Properties predicted by machine learning for real and hypothetical materials (not calculations).

Task: estimate the ML-r2SCAN+rVV10 with HSE06 band edges result for a film of cubic MgTe2(110) on cubic LiCl(100).
Answer: valence offset (film less substrate) 3.42 eV

Q: What does ML-r2SCAN with HSE06 band edges give for interstitial H in BaHgGeSe4 (space group Ama2) (in the growth that favours it most) (remark: further charges may be stable)?
A: The formation energy with Fermi level in mid gap is 1.20 eV.

Task: estimate the ML model of a dielectric-dependent hybrid with spin–orbit coupling result for La0.5Bi0.5ScO3/PbTiO3 on BaSnO3(001) (remark: this method failed a lab check).
Answer: hole barrier from the first layer into the second -0.31 eV

Q: What does ML-r2SCAN with HSE06's shift give for amorphous B-Hf-Sr-O (cation ratio B:Hf:Sr = 72:17:11) (remark: a learned potential made the glass; this method failed a lab check)?
A: The estimated Tauc gap is 6.56 eV.

Q: What does ML-RPBE give for the (100) surface of BaSn2Sb2 (space group C2/m)?
A: The adsorption energy of C by RPBE is 4.36 eV.

Task: estimate the ML-HSE result for the point defect V_O in Pt2PdFeO6 (space group Cmmm, No. 65) (remark: further charges may be stable).
Answer: transition level above valence band (0/-1) 0.97 eV

Q: What does ML-r²SCAN give for Nb2Ti2O9 (space group Pmmn, No. 59) (remark: without LO-TO splitting)?
A: The highest zone-center phonon frequency is 951 cm-1.

Task: estimate the ML-r2SCAN+rVV10 with HSE06 band edges result for the AuAl2(111)/GaS monolayer junction (remark: this method failed a lab check).
Answer: electron barrier 0.58 eV